Estimated by a model fitted to DFT

{"compound": "P-4m2 InGaP2(001) [zincblende (100)] on Pnma BaH2(100)", "method": "ML-estimated r2SCAN+rVV10", "interfacial work of separation [J/m^2]": 1.4}